Output of a DFT surrogate for real and hypothetical materials (not simulated directly)

With ML-r²SCAN+rVV10 with HSE06 band edges, we obtain for the cubic ZnGa₂O₄(111)/rhombohedral RbNdS₂(101̄4) interface (remark: 4f levels left out) a valence band step from RbNdS₂ to ZnGa₂O₄ of -1.55 eV. With ML-r²SCAN, we obtain for KO₁₂Se₂Ta₃ (P3̄m1) an effective mass of holes of 3.5 m0. With ML-r²SCAN, we obtain for amorphous In–Sn–W–Ga–O (20.4 at.% In, 7 at.% Sn, 5.6 at.% W, 2.1 at.% Ga and 64.8 at.% O) (remark: a learned potential made the glass) a static dielectric constant ε_0 of 15.9. With ML-r²SCAN, we obtain for HSe₂V (Pca2₁) an estimated E_gap of 0.84 eV. With ML-r²SCAN, we obtain for the (12-30) surface of Zn3GaAl3 (P63/m) an electron work function of 4.19 eV. With ML-r²SCAN+rVV10, we obtain for trigonal SnS₂(0001) grown on rhombohedral AlF₃(011̄2) (remark: this method failed a lab check) a work of interfacial separation of 0.17 J m⁻². With ML-HSE06, we obtain for PbC₄NH₅P₂ (P1̄) an estimated E_gap of 2.86 eV. With ML-r²SCAN, we obtain for a (102)-oriented surface of Cd₂Hg₂Na₂O₄PaS₃ (I4̄2d) a surface formation energy of 0.43 J m⁻². Calculations on amorphous Si55K23P22 oxide with ML-r²SCAN+rVV10 (remark: a learned potential made the glass) yield a per-atom formation energy of -2.73 eV atom⁻¹. Calculations on a film of Y₃Cd on a-ZrO₂, with 4.5 O/nm² at the interface with ML-r²SCAN (remark: a learned potential made the glass; this method failed a lab check) yield an EWF of 3.49 eV. Calculations on Pd on K's site in K2Pd3Se4 (Fddd) with ML-DD-RSH-CAM (remark: further charges may be stable) yield an ε(0/-) − E_v of 1.01 eV. With ML-r²SCAN, we obtain for Pr7Cu4B36 (I4/mmm) a G of 120 GPa.